{"compound": "tetragonal barium titanate (110)/orthorhombic BaSiN2(010) interface", "method": "ML-r²SCAN+rVV10 with HSE06 band edges", "VBO (film − the substrate) [eV]": -2.90}
{"compound": "rubidium aluminum phosphide RbAlP", "space_group": "C2/m, no. 12", "system": "(001) facet", "method": "ML-r²SCAN+rVV10", "ionization potential [eV]": 1.35}